Learned estimates of DFT results (not calculations).

Crystal; Space group; Case; Theory; Remark; Result
τ-zirconium hydrogen phosphate; -; -; ML-r2SCAN; -; highest shear-mode piezoelectric charge coefficient 3.5 pC/N
InMgPtTi; F-43m; -; ML-r2SCAN; -; absorptive part of the interband relative permittivity at 1.25 eV 28.3
Ni2SiZn; Fm-3m; -; ML-r2SCAN; -; total solar absorptance of an opaque surface 37.9 %
AlO4RbSi; Pna21; chlorine incorporated on the oxygen sublattice, under the most favorable growth conditions for the defect; ML-r2SCAN with HSE06 band edges; further charges may be stable; E_f(q = 0, EF = E_VBM) 3.52 eV
O6SnTa2; C2/m; -; ML-r2SCAN with spin–orbit coupling; -; electronic band gap at the r2SCAN+SOC level 2.52 eV
Mg2Pd3Sb2; R3m; -; ML-r2SCAN; -; localized surface plasmon resonance quality factor −ε1/ε2 at 633 nm 0.07
Cu3TaS4; P-43m; -; ML-r2SCAN; -; C12 22 GPa
copper hydride (CuH); Pnma; at T = 300 K; ML-r2SCAN+rVV10; -; median phonon lifetime (heat-carrying modes) 3.16 ps
CGaNbTi; P-6m2; -; ML-r2SCAN; -; shear wave velocity 4.20 km s⁻¹
MgSi8Te8; R-3m; -; ML-r2SCAN; -; estimated Eg^dir 0.57 eV
Se3SiTe; R-3; -; ML-r2SCAN+rVV10 shifted to the HSE06 gap; -; RI at 589 nm (polarization ⊥ c) 4.40
NbMn2Fe4Te4; C2/m; -; ML-r2SCAN; -; max. atomic moment 4.0 μB
AsBrHg3S4; P63mc; -; ML-r2SCAN+rVV10 and r2SCAN; -; highest shear-mode piezoelectric charge coefficient 12.3 pC/N
C14H16Re2N2O6; P-1; -; ML-r2SCAN+rVV10 shifted to the HSE06 gap; -; direct-transition absorption onset at α = 1 × 10⁴ cm⁻¹ 3.75 eV
C2N2Sb14TaTi; R-3m; neutral tantalum vacancy, Ta-rich growth conditions; ML-r2SCAN; -; ΔM_net 0.00 μB
Sn2TcO6; C2/m; -; ML-r2SCAN+U and HSE06; -; band strength A of the most intense IR absorption 2490 km/mol